Y2Ho2Al9Cu2Ni5 (space group C2/m) | ML-r2SCAN meta-GGA | mean sound speed 3.73 km/s
Sr3Pd2Zn2Si4 (space group P-3m1) | ML-r2SCAN meta-GGA | interband ε2 (0.75 eV) 17.2